compound  theory  remark  work of separation [J/m²]
Cmcm YGe(010) on P213 CoSi(110)  ML-r²SCAN+rVV10  this method failed a lab check  2.47
I41/a CaMoO4(101) on Imma Zn2SnO4(100) [spinel (110)]  ML-r²SCAN+rVV10  this method failed a lab check  1.26
cubic CdTe(111)A/cubic Ge(110) interface  ML-r²SCAN+rVV10  this method failed a lab check  0.90
I4/mmm RbAgO(101) on I-42d CuInSe2(103)  ML-r²SCAN+rVV10  this method failed a lab check  0.67